Estimated by a model fitted to DFT

formula  functional  remark  ideal work of separation [J m-2]
Nb2GaC(0001) [P6_3/mmc]/MoS2(0001) [P6_3/mmc] junction  surrogate r²SCAN+rVV10  this method failed a lab check: work of separation  2.4
Cmc21 Si2N2O(110) on P21 HfZrO4(001) [ferroelectric hafnia (100)]  surrogate r²SCAN+rVV10  -  2.7
NbP(101) [I4_1md]/SrCaSn(001) [Pnma] junction  surrogate r²SCAN+rVV10  this method failed a lab check: work of separation  1.8
P63/m Ba4Ta2O9(0001) on I41/amd TaBO4(100)  surrogate r²SCAN+rVV10  -  0.5
Ca(001)/Sr-terminated SrMoO3(001) interface  surrogate r²SCAN+rVV10  this method has passed no lab check, and failed one on pairs that react  0.8
InI(010) [Cmcm]/BeS(100) [F-43m] junction  surrogate r²SCAN+rVV10  -  0.8
LaCuO2(01-12) [R-3m]/InGaO3(11-20) [P6_3/mmc] junction  surrogate r²SCAN+rVV10  -  1.4
Zr(0001)/HfGeO4(112) interface  surrogate r²SCAN+rVV10  this method failed a lab check: a work of adhesion's change between two substrates  3.5
SrSn(010) [Cmcm]/Ti2InN(0001) [P6_3/mmc] junction  surrogate r²SCAN+rVV10  -  1.8
MgB2(0001) [P6/mmm]/Rh(100) [Fm-3m] junction  surrogate r²SCAN+rVV10  -  5.5
Ta5Si3(110) [I4/mcm]/CdSe(11-20) [P6_3mc] junction  surrogate r²SCAN+rVV10  this method failed a lab check: work of separation  2.2
CaO2(001) [I4/mmm]/OsSi(100) [P2_13] junction  surrogate r²SCAN+rVV10  -  5
Ru(10-10) [P6_3/mmc]/Ru2Si(001) [Pnma] junction  surrogate r²SCAN+rVV10  -  4.9
Ti5Si3(10-10) [P6_3/mcm]/CaNb2O6(010) [Pbcn] junction  surrogate r²SCAN+rVV10  this method failed a lab check: work of separation  2.4
SrY2O4(100) [Pnma]/CaF2(111) [Fm-3m] junction  surrogate r²SCAN+rVV10  -  0.4
Na(110) on CaWO4(001) (scheelite structure)  surrogate r²SCAN+rVV10  this method failed a lab check: a work of adhesion's change between two substrates  0.5
Cu3Al(100) [Pmmn]/Rb2Te(111) [Fm-3m] junction  surrogate r²SCAN+rVV10  this method failed a lab check: work of separation  0.5
Mo(100) [Im-3m]/Os(10-10) [P6_3/mmc] junction  surrogate r²SCAN+rVV10  -  5.8
PdHg(101) [P4/mmm]/TbVO4(110) [I4_1/amd] junction  surrogate r²SCAN+rVV10  this method failed a lab check: work of separation  0.8
Ga(010)/Sc-terminated ScB2(11−21) interface  surrogate r²SCAN+rVV10  this method has passed no lab check, and failed one on pairs that react  2.5
NiSi2(111) [Fm-3m]/PbO(100) [Pbcm] junction  surrogate r²SCAN+rVV10  this method failed a lab check: work of separation  0.4
Y(0001)/ThO2(110) interface  surrogate r²SCAN+rVV10  this method failed a lab check: a work of adhesion's change between two substrates  1.6
ScRh3(111) [Pm-3m]/MoS2(0001) [R3m] junction  surrogate r²SCAN+rVV10  this method failed a lab check: work of separation  2
MoTe2(001) [P2_1/m]/ScPt(110) [Pm-3m] junction  surrogate r²SCAN+rVV10  -  1.3